Properties predicted by machine learning for materials that may not exist (not calculations).

[ML-r2SCAN+rVV10] Sn3Zn9Te6Br8O2 (space group #11): shear modulus = 10 GPa
[ML-r2SCAN+rVV10] SiAs2Te4 (space group #84): effective mass (holes) = 0.8 m0
[ML-r2SCAN+rVV10] Mo2N(100) (anti-anatase structure)–Sn(100) interface (remark: this method failed a lab check): W_sep = 2.1 J m⁻²
[an ML model of a dielectric-dependent hybrid with spin–orbit coupling] interface of β-Al0.5In0.25Ga1.25O3 with β-AlInxGa1−xO3 (x = 0.5) on a (001) β-Al0.5Ga1.5O3 substrate (remark: this method failed a lab check): barrier height for holes going from the first layer to the second layer = 0.0 eV
[ML-DFT-r2SCAN] GaCu (space group #62), interchange of one Cu atom and one Ga atom, charge: 0: formation energy of a pair of neighbouring anti-site defects = 0.7 eV
[ML-r2SCAN+rVV10 with HSE06 band edges] TiS2/monolayer MoSSe (Se side down) contact (remark: this method failed a lab check): n-type Schottky barrier height = 1.8 eV
[ML-r2SCAN+rVV10] HfSiO4(101) (zircon structure)–Pt3Sn(111) interface (remark: this method failed a lab check): W_sep = 1.3 J m⁻²
[ML-r2SCAN with HSE06 band edges] ZrMg4N4 (space group #2), Cr-on-Mg substitution, in the growth limit that most favours this defect (remark: further charges may be stable): defect formation energy at mid-gap = 0.2 eV
[ML-r2SCAN+rVV10] Mg2Cs3I5Cl2 (space group #139): me* = 0.4 m0
[ML-DFT-r2SCAN] CaBa3H2S3 (space group #123): effective mass (holes) = 1.0 m0
[ML-r2SCAN with HSE06's shift] amorphous Hf-Si-La-O (cation ratio Hf:Si:La = 64:22:14) (remark: a learned potential made the glass; this method failed a lab check): estimated Tauc gap = 5.7 eV
[ML-r2SCAN+rVV10 with HSE06 band edges] rhombohedral KYS2(10-14) on an orthorhombic Zn2SnO4(010) [spinel (110)] substrate: barrier height for holes going from the film to the substrate = 1.0 eV